Machine-learning estimates, not calculations

| crystal | system | method | result |
|---|---|---|---|
| wurtzite AlN | Cd occupying one Al site in the first coordination shell of the Sn_Al substitutional defect | ML-HSE06 | binding energy for Cd_Al(-1) + Sn_Al(-1) → Cd_Al–Sn_Al(-2) -0.27 eV |
| beta-trisilicon tetranitride | complex formed by the vanadium interstitial and a carbon-for-silicon substitution | ML-predicted HSE | E_bind ((C_Si–vanadium_i)⁺² from C_Si⁰ + vanadium_i⁺², positive if bound) 1.53 eV |
| silicon | K_Si-N_Si pair | ML-estimated HSE06 | fixed-charge binding energy (q = -1) 2.78 eV |
| wurtzite GaN | nearest-neighbor pair of the Ga vacancy and substitutional Hf on the Ga sublattice | ML-estimated HSE06 | binding energy (positive if they attract) (Fermi level at mid-gap) 1.26 eV |